Formula, Space group, Functional, Mean electron mass [m_e]
tetragonal Ag2AuSbS4, #102, ML-r²SCAN, 0.30